Machine-learning estimates, not calculations

Sr(001) on LaInO3(001) (orthorhombic perovskite structure)
functional: surrogate r²SCAN+rVV10
remark: this method failed a lab check: a work of adhesion's change between two substrates
work of separation: 1.82 J m⁻²

P63/mmc Nb2GaC(10-10) on Pm-3m ZrRu(110)
functional: surrogate r²SCAN+rVV10
work of separation: 3.34 J m⁻²

Zr5Si3(10-10)/Sb2Se3(101)
functional: surrogate r²SCAN+rVV10
remark: this method failed a lab check: work of separation
work of separation: 2.69 J m⁻²

Pt(001) in contact with LaPO4(001)
functional: surrogate r²SCAN+rVV10
remark: this method failed a lab check: a work of adhesion's change between two substrates
work of separation: 0.94 J m⁻²

GaP(110)/CuAlS2(110)
functional: surrogate r²SCAN+rVV10
work of separation: 1.65 J m⁻²

InTe(110)/PtIn2(110)
functional: surrogate r²SCAN+rVV10
work of separation: 1.4 J m⁻²

Ir2Si(010)/Sc2S3(001)
functional: surrogate r²SCAN+rVV10
remark: this method failed a lab check: work of separation
work of separation: 1.34 J m⁻²

I41/a SrMoO4(001) on P21/m HfSe3(001)
functional: surrogate r²SCAN+rVV10
work of separation: 0.27 J m⁻²